Calculated results with some random noise added

polar orthorhombic HfO2 in Pca21, As interstitial migration, q = +5
functional: approximate DFT-r2SCAN
migration barrier (along [0 0 1]): 2.67 eV

BeO in P63mc, S migration by the interstitial mechanism, wurtzite, charge +2
functional: approximate DFT-HSE06
migration barrier (along [1 1 0]): 0.9 eV